ErSi on top of SiGe(100) / ML-r2SCAN with HSE06 band edges (remark: this method failed a lab check; 4f levels left out) / barrier height ΦBn 0.52 eV